Surrogate-model predictions

| crystal | symmetry | system | theory | remark | result |
|---|---|---|---|---|---|
| wurtzite BeO | - | V_O defect next to substitutional Li on the Be site | ML-HSE06 | shallow levels aren't counted | 0/-1 thermodynamic level below the CBM 4.44 eV |
| 4H-SiC | - | O on C's site next to Sn on C's site | ML-estimated HSE06 | shallow levels aren't counted | +2/0 thermodynamic level (from VBM) 1.84 eV |
| monoclinic HfO2 | - | Ba on the Hf site next to Sr replacing a Hf atom | surrogate HSE06 | - | binding energy for all-neutral constituents 1.71 eV |
| h-BN | P63/mmc | complex of an As atom occupying a N site and substitutional In on the B sublattice | surrogate HSE06 | - | binding energy (positive if they attract) (As_N(0) + In_B(-1) → As_N–In_B(-1)) 0.96 eV |
| β-Ga2O3 | - | B on the Ga site beside an Al_Ga substitution | ML-estimated HSE06 | - | binding energy (positive if they attract) (between neutral defects) 0.01 eV |
| InGaZnO4 | P2/m | complex of Ba on the Ga sublattice and an empty In lattice site at nearest-neighbour separation, an ordered alloy | ML-HSE06 | - | binding energy, neutral complex from neutral partners 2.06 eV |
| HfZrO4 | Pc | scandium in place of one zirconium atom beside a Ba_Hf substitution, an ordered alloy | ML-predicted HSE06 | - | binding energy associated with Ba_Hf(0) + Sc_Zr(-1) → Ba_Hf–Sc_Zr(-1) 0.47 eV |
| zinc-blende ZnS | - | Ga on Zn's site next to Na on Zn's site | ML-predicted HSE06 | - | complex binding energy, Ga_Zn(+1) + Na_Zn(-1) → Ga_Zn–Na_Zn(0) 0.54 eV |